Surrogate-model predictions

ML-predicted HSE06 run on monoclinic HfO2, nearest-neighbour pair of the Y-on-Hf substitution and the Hf monovacancy (remark: shallow levels aren't counted) finished: location of ε(-1/-3) above the valence band edge = 2.16 eV
ML-HSE06 run on zircon, ZrSiO4, Mg_Si substitutional defect directly beside the Lu_Si substitutional defect (remark: shallow levels aren't counted) finished: ε(+1/0) − E_V = 0.6 eV
estimated HSE06 run on 4H-SiC, Cl on Si's site next to Cl on Si's site (remark: shallow levels aren't counted) finished: ε(+4/+3) referenced to the valence band edge = 0.53 eV
ML-predicted HSE06 run on β-Si3N4, extra C atom between lattice sites as a nearest neighbour of Al on the Si sublattice (remark: shallow levels aren't counted) finished: location of ε(+1/0) above the valence band edge = 1.68 eV